# Neural-network predictions for possibly hypothetical materials

compound & symmetry & method & modulus of rigidity (G) [GPa] \\
\hline
Hf2Ta2C3Se2 & P-3m1 & ML-r²SCAN+rVV10 & 64 \\